Surrogate-model predictions

m-ZrO2, F substituting for O paired with an extra, interstitial O atom by surrogate HSE06 → complex binding energy with E_F at the host's own trapped hole's level -0.98 eV
wurtzite GaN, substitutional calcium on the gallium sublattice next to sodium replacing a gallium atom by ML-predicted HSE06 → charge-conserving binding energy for Ca_Ga(0) + Na_Ga(+1) → Ca_Ga–Na_Ga(+1) 1.01 eV
α-quartz SiO2, Mg_Si substitutional defect with P on the O sublattice as its nearest neighbour by ML-estimated HSE06 (remark: shallow levels aren't counted) → transition level above valence band (0/-1) 4.3 eV
theta-Al2O3, substitutional Si on the O sublattice next to a Sr_Al substitution by estimated HSE06 → Fermi-level-dependent binding energy at mid-gap 1.09 eV
hafnon (HfSiO4), first-neighbour pair formed by the Al-on-Si substitution and a single Sn atom replacing Si by ML-estimated HSE06 (remark: shallow levels aren't counted) → +1/0 level, VBM-referenced 0.35 eV
ZnS (F-43m), vacancy-assisted F on S sites (with V_S) with charge +1, zinc-blende by ML-HSE06 → kinetic barrier to long-range diffusion 2.59 eV
rutile TiO2 (P42/mnm), nearest-neighbour pair of Sr on the Ti sublattice and a single C interstitial by ML-HSE06 → complex binding energy with E_F at the host's own trapped hole's level -0.23 eV
hexagonal La2O3 (P-3m1), fluorine interstitial beside iron in place of one lanthanum atom by estimated HSE06 (remark: shallow levels aren't counted) → ε(-1/-2) − E_V 2.86 eV
zinc-blende AlAs, boron substituting for aluminum next to phosphorus replacing an aluminum atom by ML-HSE06 → charge-conserving binding energy for B_Al(0) + P_Al(0) → B_Al–P_Al(0) 0.21 eV
diamond cubic Si, Fe_i-N_i complex by ML-HSE06 (remark: shallow levels aren't counted) → position of the +1/0 level above the VBM 0.55 eV
fcc Cu, Li substituting Cu and migrating via a Cu vacancy by surrogate r2SCAN → long-range migration barrier 0.65 eV
β-Si3N4, C_i defect next to substitutional Mg on the Si site by ML-predicted HSE06 → complex binding energy for total charge +2 2.26 eV
4H-SiC, complex of a Sc_Si substitution and a Mn interstitial by ML-predicted HSE06 → binding energy for all-neutral constituents 2.68 eV
crystalline InGaZnO4, with Ga and Zn ordered in rows, P_Ga-Zr_In complex by surrogate HSE06 → pair binding energy (P_Ga(+2) + Zr_In(+1) → P_Ga–Zr_In(+3)) -0.38 eV
zinc-blende GaP, P monovacancy in the first coordination shell of Ca on the Ga sublattice by ML-HSE06 → binding energy (positive if they attract) (Ca_Ga(-1) + v_P(0) → Ca_Ga–v_P(-1)) 1.17 eV
zinc-blende SiGe, substitutional Mg on the Si site with the F_i defect as its nearest neighbour, an ordered alloy by ML-estimated HSE06 (remark: shallow levels aren't counted) → 0/-1 thermodynamic level (from VBM) 0.21 eV
germanium, nearest-neighbor pair of a F_Ge substitution and Au in place of one Ge atom by ML-estimated HSE06 (remark: shallow levels aren't counted) → transition level above valence band (0/-1) 0.64 eV
zinc-blende InP, single Zr atom replacing In directly beside one Ta atom in place of a host In atom by estimated HSE06 (remark: shallow levels aren't counted) → transition level for +3/+2 relative to the VBM 0.68 eV
Hf0.5Zr0.5O2 in hafnia's polar orthorhombic form, with Hf and Zr in alternate (001) planes, O substituting for Zr and the V_Zr defect side by side by estimated HSE06 (remark: shallow levels aren't counted) → transition level below conduction band (-6/-8) 0.93 eV
bulk 2H-WS2, Be_W-Cl_S pair by ML-HSE06 (remark: shallow levels aren't counted) → transition level for 0/-1 relative to the VBM 0.14 eV
HfO2 (Pca21), +3 state of vacancy-mediated N_O (V_O partner), polar orthorhombic by estimated HSE06 → kinetic barrier to long-range diffusion 1.21 eV
LiTaO3 (R3c), interstitial Si diffusion, rhombohedral, charge 0 by surrogate HSE06 → migration barrier 0.98 eV
rutile SnO2, substitutional N on the O sublattice beside a Fe_Sn substitution by ML-predicted HSE06 (remark: shallow levels aren't counted) → transition level above valence band (+5/+4) 0.46 eV
rutile GeO2, Zr_Ge-Na_i complex by surrogate HSE06 → binding energy in the neutral charge state 0.11 eV
CaF2 (Fm-3m), one Hf atom in place of a host Ca atom and N substituting for F side by side by surrogate HSE06 → binding energy (positive if they attract) (Fermi level at mid-gap) 2.84 eV
h-BN (P63/mmc), P_N substitutional defect with B at a site normally held by N as its nearest neighbour by ML-estimated HSE06 → fixed-charge binding energy for B_N(-2) + P_N(0) → B_N–P_N(-2) 0.69 eV
bixbyite Y2O3, Cd on Y's site next to Lu on Y's site by surrogate HSE06 (remark: shallow levels aren't counted) → +1/0 thermodynamic level (from VBM) 0.77 eV
bulk 2H-MoS2, Fe interstitial beside P at a S site by estimated HSE06 (remark: shallow levels aren't counted) → transition level above valence band (+1/0) 0.96 eV
diamond, Cd on C's site next to N on C's site by estimated HSE06 (remark: shallow levels aren't counted) → ε(+1/0) − E_V 0.91 eV
bulk 2H-WSe2, single W atom replacing Se in the first coordination shell of Sn on the W sublattice by surrogate HSE06 (remark: shallow levels aren't counted) → ε(-1/-2) above the valence band maximum 0.71 eV
wurtzite ZnO (P63mc), aluminum on the zinc site paired with a carbon atom occupying a zinc site by ML-predicted HSE06 (remark: shallow levels aren't counted) → +3/+1 ionization level above the VBM 1.82 eV
zinc-blende CdTe (F-43m), interstitial Cr atom and Cl on the Te sublattice side by side by surrogate HSE06 (remark: shallow levels aren't counted) → +3/+2 ionization level above the VBM 0.01 eV